Surrogate-model predictions (not first-principles results)

Calculations on FeO2 (iron dioxide) in P63mc, hexagonal with ML-r2SCAN+U+rVV10 and r2SCAN+U yield a max. thickness-mode k² of 0.1 %.

With ML-r2SCAN and HSE06, we obtain for Fe3Rb3Se2S4 in P1, triclinic a max. thickness-mode k² of 0.4 %.

With ML-DFT-r2SCAN, we obtain for BaYSi4As7 in P63mc a max. thickness-mode k² of 0.1 %.

Calculations on Be2Ba2SbPO in I4mm, tetragonal with ML-r2SCAN+rVV10 and r2SCAN yield a max. thickness-mode k² of 1.3 %.

With ML-PBEsol+U, we obtain for As3IrRu2O12 in I-43m, cubic a max. thickness-mode k² of 0.3 %.

Calculations on InBiBa2S5 in Cmc21, orthorhombic with ML-r2SCAN+rVV10 and r2SCAN yield a max. thickness-mode k² of 0.6 %.

With ML-DFT-r2SCAN, we obtain for YBaSi4N7 in P63mc, hexagonal a max. thickness-mode k² of 0.1 %.

Calculations on Ni2GaPN4 in I-4 with ML-DFT-r2SCAN yield a max. thickness-mode k² of 1.0 %.

Calculations on Lu2CO in Pna21, orthorhombic with ML-DFT-r2SCAN yield a max. thickness-mode k² of 4.7 %.

With ML-r2SCAN+rVV10 and r2SCAN, we obtain for HgHoCsGeS5 in P212121, orthorhombic a max. thickness-mode k² of 0.1 %.

Calculations on Mo3O5H in Pmn21, orthorhombic with ML-r2SCAN+U and HSE06 yield a max. thickness-mode k² of 1.5 %.

With ML-r2SCAN+rVV10 and r2SCAN, we obtain for MgAg2GeTe4 in I-42m, tetragonal a max. thickness-mode k² of 0.1 %.

With ML-DFT-r2SCAN, we obtain for Cu2HgGeTe4 in Pmn21 a max. thickness-mode k² of 0.1 %.

With ML-PBEsol+U, we obtain for RhLaSbO6 in P312, trigonal a max. thickness-mode k² of 0.2 %.

Calculations on SnSb2O5 in Pna21, orthorhombic with ML-DFT-r2SCAN yield a max. thickness-mode k² of 2.2 %.

With ML-DFT-r2SCAN, we obtain for Ca3ZrTi6Te3O26 in I-4m2 a max. thickness-mode k² of 0.6 %.

With ML-r2SCAN+rVV10 and r2SCAN, we obtain for AlLiTeSe in I212121, orthorhombic a max. thickness-mode k² of 0.4 %.

Calculations on Ca(IO3)2 in P21 with ML-DFT-r2SCAN yield a max. thickness-mode k² of 30.8 %.

With ML-DFT-r2SCAN, we obtain for Ga2Sr2SiO7 in P21, monoclinic a max. thickness-mode k² of 0.2 %.

Calculations on ordered In0.25Ga0.75Te in P63mc, hexagonal with ML-r2SCAN+rVV10 and r2SCAN yield a max. thickness-mode k² of 0.1 %.

Calculations on PrIn2BiO6 in P1 with ML-DFT-r2SCAN yield a max. thickness-mode k² of 11.7 %.

Calculations on Fe2MnI2O9 in P31c, trigonal with ML-DFT-r2SCAN yield a max. thickness-mode k² of 11.1 %.

Calculations on ScH6V3O12 in R3c, rhombohedral with ML-DFT-r2SCAN yield a max. thickness-mode k² of 4.2 %.

With ML-DFT-r2SCAN, we obtain for TlBiAs2S6 in P21 a max. thickness-mode k² of 21.1 %.